Estimates for ideal, clean interfaces

compound & method & interfacial work of separation [J m-2] \\
\hline
Fd-3m LiZn(100) on Fm-3m Pt(111) & surrogate r2SCAN+rVV10 & 3.54 \\